ML estimates for known or invented materials (not simulated directly)

## ZnGa2TeS3 (P1, triclinic)
ML-r²SCAN+rVV10 results
vibrational free energy F_vib at T = 200 K: 15 meV/atom

## Ca2FeSbO6 (P21/m, monoclinic)
ML-r²SCAN+U results
vibrational free energy F_vib at T = 200 K: 54 meV/atom

## Tl2Gd4Ag4S9 (P31, trigonal)
ML-r2SCAN meta-GGA results
vibrational free energy F_vib at T = 200 K: -8 meV/atom

## Cu2ZnNiO5 (Fm-3m)
ML-r²SCAN+rVV10 results
vibrational free energy F_vib at T = 200 K: 57 meV/atom

## LiCaYS3 (P1, triclinic)
ML-r2SCAN meta-GGA results
vibrational free energy F_vib at T = 200 K: 23 meV/atom

## PtMg2 (Imma)
ML-r2SCAN meta-GGA results
vibrational free energy F_vib at T = 200 K: 14 meV/atom

## ordered Y4S3I1.5Cl1.5N (P63mc, hexagonal)
ML-r2SCAN meta-GGA results
vibrational free energy F_vib at T = 200 K: 13 meV/atom

## AlSbO4 (P21/c)
ML-r2SCAN meta-GGA results
vibrational free energy F_vib at T = 200 K: 78 meV/atom

## Ag3CaCoO6 (R-3c, rhombohedral)
ML-r²SCAN+U results
vibrational free energy F_vib at T = 200 K: 42 meV/atom

## MnCd6Te5Se2 (Fdd2)
ML-r²SCAN+rVV10 results
vibrational free energy F_vib at T = 200 K: -20 meV/atom

## BaTi8Sn7O24 (R3, rhombohedral)
ML-r²SCAN+rVV10 results
vibrational free energy F_vib at T = 200 K: 49 meV/atom

## NaCuO (Pnma, orthorhombic)
ML-r²SCAN+rVV10 results
vibrational free energy F_vib at T = 200 K: 32 meV/atom

## RbEu(SeO4)2 (C2/c)
ML-r2SCAN meta-GGA results
vibrational free energy F_vib at T = 200 K: 50 meV/atom

## K2HgO2 (I4/mmm)
ML-r2SCAN meta-GGA results
vibrational free energy F_vib at T = 200 K: 11 meV/atom

## Ca6HfSe8 (Fm-3m, cubic)
ML-r²SCAN+rVV10 results
vibrational free energy F_vib at T = 200 K: 3 meV/atom

## GaVO4 (Pnc2, orthorhombic)
ML-r2SCAN meta-GGA results
vibrational free energy F_vib at T = 200 K: 69 meV/atom